Surrogate-model predictions

Compound; Theory; Interface separation energy [J m-2]
MgPd(110) with a platinum silicide (101) overlayer; ML-estimated r²SCAN+rVV10; 2.58
Zr2N2S(0001) with a ruthenium diarsenide (001) overlayer; ML-estimated r²SCAN+rVV10; 1.58